Properties predicted by machine learning (not first-principles results).

ML-HSE06 hybrid DFT predicts that rhombohedral Ba6Zn5O15 (space group R3) has a predicted energy band gap of 3.2 eV. ML-HSE06 hybrid DFT predicts that Sr4Au2O9 (space group P321) has a predicted energy band gap of 3.5 eV. ML-HSE06 hybrid DFT predicts that orthorhombic K2NpSn4Se6S5 (space group Pnnm) has a predicted energy band gap of 1.6 eV. ML-GW (G0W0 from HSE06) gives cubic Zn2In6Hg10SeS20 (space group Fm-3) a predicted energy band gap of 1.3 eV. ML-HSE06 hybrid DFT predicts that monoclinic Ba2HfGe4Bi7 (space group P2/m) has a predicted energy band gap of 0.0 eV. ML-HSE06 hybrid DFT gives Rb2NiF6 (space group P63mc) a predicted energy band gap of 4.4 eV. ML-DD-RSH-CAM with spin-orbit coupling predicts that GaMo2O4 (space group I4/mmm) has a predicted energy band gap of 1.5 eV. ML-HSE06 with spin-orbit coupling predicts that CdHg2Te3 (space group Cc) has a predicted energy band gap of 0.2 eV. ML-DD-r²SCANH with spin-orbit coupling gives monoclinic K9Sc6Sb7Se24 (space group C2/m) a predicted energy band gap of 1.8 eV. ML-HSE06 hybrid DFT gives orthorhombic Y7AuSe5 (space group Cmcm) a predicted energy band gap of 0.0 eV. ML-HSE06 hybrid DFT gives monoclinic Li2ZrO3(TeO3) (space group P21/c) a predicted energy band gap of 4.8 eV. ML-HSE06 hybrid DFT predicts that monoclinic La2OCl2 (space group C2/m) has a predicted energy band gap of 0.4 eV. ML-HSE06 hybrid DFT predicts that tetragonal Mg2AuGaSe4 (space group I-42m) has a predicted energy band gap of 1.8 eV. ML-HSE06 hybrid DFT predicts that RbCdCuTePS4 (space group I-4m2) has a predicted energy band gap of 1.5 eV. ML-HSE06 hybrid DFT gives monoclinic Rb4Hf2(O2)F10 (space group C2/m) a predicted energy band gap of 6.2 eV. ML-DD-r²SCANH with spin-orbit coupling predicts that rhombohedral Mo2O3(BO3)2 (space group R32) has a predicted energy band gap of 4.8 eV.